Formula  Space group  System  Functional  Remark  Result
C2 La5 Si2(130) surface  Pbam  -  an ML model of the study of adsorption in HSE06+D4 (starting from r2SCAN's structures)  -  E_ads(H) from HSE06+D4 -1.10 eV
HBi2PdO6  R3  -  ML-r2SCAN meta-GGA  -  me* 1.71 m₀
O10 Pb4 Ti3  R3̄  -  ML-r2SCAN meta-GGA  without LO-TO splitting  ω_max(Γ) 748 cm^-1
bcc vanadium  -  dilute Cu impurity  ML-r2SCAN meta-GGA  -  dissolution energy from the elemental solute 0.25 eV